Values estimated by a neural network for known or invented materials (not first-principles results)

At the ML-r²SCAN level, amorphous 63.4SiO2·27.3ZnO·9.3Ta2O5 (remark: a learned potential made the glass) shows a static dielectric constant of 6.98. According to ML-r²SCAN, amorphous La53Al43Y4 oxide (remark: a learned potential made the glass) has a static dielectric constant of 18.1. According to ML-r²SCAN, amorphous 55Al2O3·45SrO (remark: a learned potential made the glass) has a static dielectric constant of 9.5. According to ML-r²SCAN, a-Si0.52Ti0.36P0.12O1.55N0.34 (remark: a learned potential made the glass) has a static dielectric constant of 8.9. At the ML-r²SCAN level, amorphous Sb75Ni16Y9 oxide (remark: a learned potential made the glass) shows a static dielectric constant of 14.7. At the ML-r²SCAN level, amorphous Sn51Mg28Ge21 oxide (remark: a learned potential made the glass) shows a static dielectric constant of 12.5. According to ML-r²SCAN, a-Si15As85 (remark: a learned potential made the glass) has a static dielectric constant of 13.0. At the ML-r²SCAN level, amorphous 38SnO2·31ZnO·31GeO2 (remark: a learned potential made the glass) shows a static dielectric constant of 12.4. At the ML-r²SCAN level, amorphous 38.9Al2O3·52.8TiO2·8.3SiO2 (remark: a learned potential made the glass) shows a static dielectric constant of 14.0. According to ML-r²SCAN, amorphous 25Ta2O5·41.4ZrO2·17.9Nb2O5·15.7GeO2 (remark: a learned potential made the glass) has a static dielectric constant of 18.6. At the ML-r²SCAN level, a-(TeO2)0.56(GeO2)0.27(SiO2)0.17 (remark: a learned potential made the glass) shows a static dielectric constant of 12.8. According to ML-r²SCAN, amorphous 71.4ZnO·16.3MgO·10.2HfO2·2Al2O3 (remark: a learned potential made the glass) has a static dielectric constant of 12.9.